| formula | functional | remark | electron barrier [eV] |
|---|---|---|---|
| I4/mcm Zr2Ni(211) on Pmc21 LaAlN2(100) [wurtzite (11-20)] | ML-r²SCAN+rVV10 with HSE06 band edges | this method failed a lab check | 0.57 |